Surrogate-model predictions

formula, method, remark, ideal work of separation [J/m^2]
CsCl-type SmRh(100) grown on rhombohedral NaRhO2(10-14), ML-r2SCAN+rVV10, this method failed a lab check: work of separation, 2.98
orthorhombic BaAg2(011) grown on tetragonal CuGaSe2(101), ML-r2SCAN+rVV10, this method failed a lab check: work of separation, 1.24
orthorhombic HfSi(001) grown on hexagonal V2AlC(0001), ML-r2SCAN+rVV10, -, 4.12
monoclinic TiO(20-1) grown on B2 HoRh(111), ML-r2SCAN+rVV10, -, 2.92
cubic Mo3Si(100) grown on hexagonal YCu5(10-10), ML-r2SCAN+rVV10, -, 3.47
MoSi2-type TaNi2(112) grown on α-V3S(110), ML-r2SCAN+rVV10, -, 4.13
cubic PdCu3(100) grown on tetragonal TeO2(100), ML-r2SCAN+rVV10, this method failed a lab check: work of separation, 1
Pm-3m TiIr3(111) on P-6m2 NbN(10-10), ML-r2SCAN+rVV10, -, 3.06
TiAl(101)–fluorite-structured CoSi2(110) interface, ML-r2SCAN+rVV10, "this method has passed no lab check, and failed one on pairs that react", 3.57
Os(0001)–fluorite-structured CoSi2(110) interface, ML-r2SCAN+rVV10, "this method has passed no lab check, and failed one on pairs that react", 4.51
P4/mmm PdHg(110) on R-3m Bi(01-12), ML-r2SCAN+rVV10, -, 1.17
cubic ZnS(111)B grown on monoclinic PbTi3O7(001), ML-r2SCAN+rVV10, -, 1.03